Estimated by a model fitted to DFT

ML-estimated r2SCAN+rVV10 gives Fm-3m ZrN(100) on top of Pm-3m MgAg(100) a work per unit area to separate the interface into two free surfaces of 2.28 J m⁻².

ML-estimated r2SCAN+rVV10 gives Ibam V$_6$Si$_5$(110) on top of I4/mmm Ba$_4$As$_2$O(110) (remark: this method failed a lab check: work of separation) a work per unit area to separate the interface into two free surfaces of 1.22 J m⁻².

ML-estimated r2SCAN+rVV10 predicts that Fddd Sc2S3(001) on F-43m YNiBi(110) has a work per unit area to separate the interface into two free surfaces of 1.03 J m⁻².

ML-estimated r2SCAN+rVV10 predicts that P42/mnm Ti2N(210) on Fm-3m Al(111) has a work per unit area to separate the interface into two free surfaces of 2.9 J m⁻².